Properties predicted by machine learning for possibly hypothetical materials.

At the ML-r²SCAN+rVV10 with HSE06 band edges level, tetragonal Cu₂ZnGeS₄(001) contacted by cubic ThTe(110) (remark: this method failed a lab check) shows an electron barrier of 0.77 eV. At the ML-r²SCAN+rVV10 with HSE06 band edges level, 4H SiC(101̄0) contacted by rhombohedral Ni₃S₂(101̄1) (remark: this method failed a lab check) shows an electron barrier of 1.75 eV. At the ML-r²SCAN+rVV10 with HSE06 band edges level, rhombohedral RbNdS₂(0001) contacted by cubic YP(100) (remark: this method failed a lab check; 4f levels left out) shows an electron barrier of 2.90 eV. At the ML-r²SCAN+rVV10 with HSE06 band edges level, R32 Ni3Se2(01-12) on Amm2 KNbO3(010) (remark: this method failed a lab check) shows an electron barrier of -0.02 eV. At the ML-r²SCAN+rVV10 with HSE06 band edges level, orthorhombic Mg₂SiO₄(100) contacted by tetragonal NbAs(001), fit 2 (remark: this method failed a lab check) shows an electron barrier of 1.96 eV. According to ML-r²SCAN+rVV10 with HSE06 band edges, cubic BaF₂(111) contacted by hexagonal YB₂(101̄0) (remark: this method failed a lab check) has an electron barrier of 2.25 eV. According to ML-r²SCAN+rVV10 with HSE06 band edges, tetragonal AgTaF₆(001) contacted by hexagonal AlTi₄N₃(0001) (remark: this method failed a lab check) has an electron barrier of 0.75 eV. At the ML-r²SCAN+rVV10 with HSE06 band edges level, orthorhombic Sb₂S₃(101) contacted by monoclinic Ni₅Ge₃(110), fit 2 (remark: this method failed a lab check) shows an electron barrier of 0.80 eV. According to ML-r²SCAN+rVV10 with HSE06 band edges, Pm-3m LaSn3(100) on I4/mmm Sr4As2O(001) (remark: this method failed a lab check) has an electron barrier of 0.40 eV. At the ML-r²SCAN+rVV10 with HSE06 band edges level, tetragonal TeO₂(101) contacted by tetragonal NbP(101) (remark: this method failed a lab check) shows an electron barrier of 1.56 eV. According to ML-r²SCAN+rVV10 with HSE06 band edges, cubic LaN(100) contacted by cubic TbHg(111) (remark: this method failed a lab check; 4f levels left out) has an electron barrier of -0.57 eV. According to ML-r²SCAN+rVV10 with HSE06 band edges, Fd-3m LuIr2(111) on C2/c LaNbO4(22-1) (remark: this method failed a lab check) has an electron barrier of 1.11 eV. At the ML-r²SCAN+rVV10 with HSE06 band edges level, hexagonal AgAlO₂(112̄0) contacted by cubic Au(111) (remark: this method failed a lab check) shows an electron barrier of 1.40 eV. According to ML-r²SCAN+rVV10 with HSE06 band edges, R-3m PdCoO2(0001) on R-3 CaPdF6(01-12) (remark: this method failed a lab check) has an electron barrier of 0.97 eV. At the ML-r²SCAN+rVV10 with HSE06 band edges level, tetragonal NdSF(001) contacted by rhombohedral LiPb(101̄1) (remark: this method failed a lab check; 4f levels left out) shows an electron barrier of -0.34 eV. At the ML-r²SCAN+rVV10 with HSE06 band edges level, trigonal SiS₂(101̄0) contacted by orthorhombic IrSi(010), fit 2 (remark: this method failed a lab check) shows an electron barrier of 2.12 eV. According to ML-r²SCAN+rVV10 with HSE06 band edges, C2/c Ta6S(001) on R-3m Bi2Te2Se(0001) (remark: this method failed a lab check) has an electron barrier of -0.54 eV. At the ML-r²SCAN+rVV10 with HSE06 band edges level, rhombohedral KErS₂(101̄4) contacted by cubic ZrW₂(100) (remark: this method failed a lab check; 4f levels left out) shows an electron barrier of 0.53 eV. At the ML-r²SCAN+rVV10 with HSE06 band edges level, tetragonal CuInTe₂(110) contacted by tetragonal FePd(101) (remark: this method failed a lab check) shows an electron barrier of 0.18 eV. At the ML-r²SCAN+rVV10 with HSE06 band edges level, cubic UO₃(110) contacted by Rb(100) [Im3̄m] (remark: this method failed a lab check) shows an electron barrier of 0.51 eV. According to ML-r²SCAN+rVV10 with HSE06 band edges, cubic CdO(100) contacted by cubic HoHg(100) (remark: this method failed a lab check; 4f levels left out) has an electron barrier of -1.07 eV. According to ML-r²SCAN+rVV10 with HSE06 band edges, hexagonal AcCl₃(101̄0) contacted by cubic ThN(100) (remark: this method failed a lab check) has an electron barrier of 0.61 eV. At the ML-r²SCAN+rVV10 with HSE06 band edges level, cubic CaO(100) contacted by cubic Al(100) (remark: this method failed a lab check) shows an electron barrier of 1.71 eV. According to ML-r²SCAN+rVV10 with HSE06 band edges, tetragonal Pr₂O₂Te(101) contacted by cubic Al(111) (remark: this method failed a lab check; 4f levels left out) has an electron barrier of 1.33 eV. According to ML-r²SCAN+rVV10 with HSE06 band edges, hexagonal LaSeF(101̄2) contacted by cubic Co₂MnSi(110), fit 2 (remark: this method failed a lab check) has an electron barrier of 0.34 eV. At the ML-r²SCAN+rVV10 with HSE06 band edges level, Pnma Ni2Si(001) on Fdd2 Ba3P4(100) (remark: this method failed a lab check) shows an electron barrier of 0.45 eV. At the ML-r²SCAN+rVV10 with HSE06 band edges level, rhombohedral CaCN₂(011̄2) contacted by tetragonal NbIr(101) (remark: this method failed a lab check) shows an electron barrier of 2.05 eV. At the ML-r²SCAN+rVV10 with HSE06 band edges level, tetragonal SrCu₂O₂(100) contacted by tetragonal IrO₂(110) (remark: this method failed a lab check) shows an electron barrier of 2.15 eV. At the ML-r²SCAN+rVV10 with HSE06 band edges level, tetragonal BaSrTi₂O₆(110) [perovskite (100)] contacted by cubic CoSi₂(110) (remark: this method failed a lab check) shows an electron barrier of 0.30 eV. At the ML-r²SCAN+rVV10 with HSE06 band edges level, orthorhombic Ca₂SiO₄(100) contacted by cubic NdMg₂(100) (remark: this method failed a lab check; 4f levels left out) shows an electron barrier of 1.11 eV. At the ML-r²SCAN+rVV10 with HSE06 band edges level, P63/mmc Nd(0001) on I-4 Cu2ZnGeTe4(001) (remark: this method failed a lab check; 4f levels left out) shows an electron barrier of 0.00 eV. At the ML-r²SCAN+rVV10 with HSE06 band edges level, trigonal SrZn₂As₂(0001) contacted by tetragonal V₅Si₃(110) (remark: this method failed a lab check) shows an electron barrier of 0.47 eV.